amorphous Hf50Si25Y25 oxynitride with 50% N
functional: ML-r²SCAN
remark: a learned potential made the glass
dielectric constant κ (static): 19.1

a-Si25.2Al14.1Ca2.1O28.7N29.9
functional: ML-r²SCAN
remark: a learned potential made the glass
dielectric constant κ (static): 8.2

amorphous Mo70La30 oxynitride with 30% N
functional: ML-r²SCAN
remark: a learned potential made the glass
dielectric constant κ (static): 20.5

amorphous tantalum-antimony-tellurium-sulfur (35 at.% Ta, 25 at.% Sb, 23 at.% Te and 17 at.% S)
functional: ML-r²SCAN
remark: a learned potential made the glass
dielectric constant κ (static): 22.7

amorphous Hf92Lu8 oxide
functional: ML-r²SCAN
remark: a learned potential made the glass
dielectric constant κ (static): 18.8

a-Ge27.9Mg14.4O32.9N24.8
functional: ML-r²SCAN
remark: a learned potential made the glass
dielectric constant κ (static): 10.5

amorphous Al44Si43Zn13 oxide
functional: ML-r²SCAN
remark: a learned potential made the glass
dielectric constant κ (static): 6.51

a-Ta15.7Ti11.1Te4O69.3
functional: ML-r²SCAN
remark: a learned potential made the glass
dielectric constant κ (static): 22.1

a-Ta20.9Si12.8O43.1N23.2
functional: ML-r²SCAN
remark: a learned potential made the glass
dielectric constant κ (static): 14.7

amorphous In56Si24Ga20 oxide
functional: ML-r²SCAN
remark: a learned potential made the glass
dielectric constant κ (static): 11.9

amorphous Hf86Al14 oxynitride with 46% N
functional: ML-r²SCAN
remark: a learned potential made the glass
dielectric constant κ (static): 22.7

amorphous germanium-antimony-tellurium (22 at.% Ge, 12 at.% Sb and 66 at.% Te)
functional: ML-r²SCAN
remark: a learned potential made the glass
dielectric constant κ (static): 34.3

a-Zr27.3Sr9.1O63.6
functional: ML-r²SCAN
remark: a learned potential made the glass
dielectric constant κ (static): 20.1

a-Al20.9Sr20Hf2.6O56.5
functional: ML-r²SCAN
remark: a learned potential made the glass
dielectric constant κ (static): 11.1

amorphous Mo76B16P8 oxynitride with 73% N
functional: ML-r²SCAN
remark: a learned potential made the glass
dielectric constant κ (static): 19.4

amorphous germanium-tellurium-sulfur (18 at.% Ge, 56 at.% Te and 26 at.% S)
functional: ML-r²SCAN
remark: a learned potential made the glass
dielectric constant κ (static): 19.3

a-Al24Ga12.2Sn3.1O60.6
functional: ML-r²SCAN
remark: a learned potential made the glass
dielectric constant κ (static): 10.0

amorphous Ga52Nb48 oxide
functional: ML-r²SCAN
remark: a learned potential made the glass
dielectric constant κ (static): 14.7

a-Si13.6Nb10.4Ge7.6O68.4
functional: ML-r²SCAN
remark: a learned potential made the glass
dielectric constant κ (static): 7.39

a-SiC:H (24 at.% Si, 27 at.% C and 49 at.% H, ρ = 1.766 g/cm³)
functional: ML-r²SCAN
remark: a learned potential made the glass
dielectric constant κ (static): 5.15

amorphous germanium-silicon-tellurium (6 at.% Ge, 34 at.% Si and 60 at.% Te)
functional: ML-r²SCAN
remark: a learned potential made the glass
dielectric constant κ (static): 11.4

amorphous Si57Cu31Nb12 oxynitride with 34% N
functional: ML-r²SCAN
remark: a learned potential made the glass
dielectric constant κ (static): 9.3

a-Nb24B3.6Ge2.4O70.1
functional: ML-r²SCAN
remark: a learned potential made the glass
dielectric constant κ (static): 19.0

amorphous Hf60Si40 oxynitride with 44% N
functional: ML-r²SCAN
remark: a learned potential made the glass
dielectric constant κ (static): 15.9